Machine-learning estimates, not calculations

{"compound": "HfO2 (hafnia)", "space_group": "Pca21", "system": "(C_O + Mo_Hf) complex", "method": "estimated HSE06 hybrid DFT", "binding energy for EF at the CBM (positive means attraction) [eV]": -0.93}